{"formula": "amorphous Al49Si28Ba23 oxide", "xc": "ML-r²SCAN+rVV10", "remark": "a learned potential made the glass", "gravimetric density [g/cm^3]": 3.5}
{"formula": "non-crystalline Y₂O₃–HfO₂–TiO₂ (37.9 mol% Y₂O₃, 48.3 mol% HfO₂, 13.8 mol% TiO₂)", "xc": "ML-r²SCAN+rVV10", "remark": "a learned potential made the glass", "gravimetric density [g/cm^3]": 6.6}
{"formula": "amorphous Sb18Ge3Te79", "xc": "ML-r²SCAN+rVV10", "remark": "a learned potential made the glass", "gravimetric density [g/cm^3]": 5.8}
{"formula": "non-crystalline ZrO₀.₀₇N₁.₂₉", "xc": "ML-r²SCAN+rVV10", "remark": "a learned potential made the glass", "gravimetric density [g/cm^3]": 5.6}
{"formula": "non-crystalline Al₂O₃–SiO₂–MgO (30.7 mol% Al₂O₃, 49.7 mol% SiO₂, 19.6 mol% MgO)", "xc": "ML-r²SCAN+rVV10", "remark": "a learned potential made the glass", "gravimetric density [g/cm^3]": 2.8}
{"formula": "amorphous Bi84Si16 oxide", "xc": "ML-r²SCAN+rVV10", "remark": "a learned potential made the glass", "gravimetric density [g/cm^3]": 7.8}
{"formula": "a-Mn₄₄Ta₃₅Ga₂₁", "xc": "ML-r²SCAN", "remark": "a learned potential made the glass", "gravimetric density [g/cm^3]": 11.0}
{"formula": "non-crystalline Si₀.₅₆B₀.₄₄O₀.₈₄N₀.₆₃", "xc": "ML-r²SCAN+rVV10", "remark": "a learned potential made the glass", "gravimetric density [g/cm^3]": 2.3}